Estimates from a network trained on simulations for possibly hypothetical materials:

ML-r2SCAN with HSE06's shift run on melt-quenched amorphous Te-S-P (7 at.% S and 4 at.% P, balance Te) (remark: a learned potential made the glass; this method failed a lab check) finished: estimated Tauc gap = 0.47 eV
ML-r2SCAN with HSE06 band edges run on BaY2O4 (space group Fd-3m), Y-on-Ba antisite, in the growth that favours it most (remark: further charges may be stable) finished: formation energy with Fermi level in mid gap = -0.81 eV
ML-r²SCAN run on SrTiTeO6 (space group P-31c), at 300 K finished: isotopically pure lattice thermal conductivity = 5.9 W/(m K)
ML-r²SCAN run on P-doped Co at 550 K finished: free energy of segregation to grain boundaries = -0.88 eV
ML-HSE06 with spin–orbit coupling run on Ga0.625Al0.375As/In0.3125Ga0.6875As0.6875Sb0.3125 heterojunction on Ge(110) (remark: this method failed a lab check) finished: electron barrier from the first layer into the second = -0.46 eV
ML-r2SCAN+rVV10 run on melt-quenched amorphous silicon boron lithium oxide (B/(Si+B+Li) = 0.21, Li/(Si+B+Li) = 0.15) (remark: a learned potential made the glass) finished: formation energy = -2.83 eV/atom
ML-r²SCAN run on TaBi7Sb2O18 (space group Cc) finished: electronic permittivity = 5.48
ML-HSE06 with spin–orbit coupling run on In0.1875Al0.8125P/Si0.4375Ge0.5625 on Ge(001) (remark: this method failed a lab check) finished: hole barrier from the first layer into the second = -1.07 eV